Estimates, from a fitted model

Columns: ML-estimated atomic volume Ω [Å³]; ML-estimated highest phonon frequency [meV]; ML-estimated Debye θ [K]; ML-estimated linear thermal expansion coefficient [10⁻⁶/K]; ML-estimated thermal conductivity κ [W/m·K]
Ba₁.₂Sr₀.₈MoO₅: 15.7 110 320 13.2 1.36
C2 Hf2 Pt1: 13.4 87.7 390 6.5 17.0
CoB₀.₉₂C₀.₀₈Mo: 10.3 81.3 630 7.4 17.1
Al1 Hf3 O1: 16.6 62.7 300 8.8 16.8
Ge2 Mg3 Ni1 Rh3: 14.8 40.9 360 12.9 26.3
Eu1 O8 Rb1 W2: 14.0 117 310 10.5 3.08
C1 Cl5 Li2 O1 Os1: 21 176 180 27.5 1.12
Au1 K2 O2 Rb1: 23 70.4 190 28.4 0.87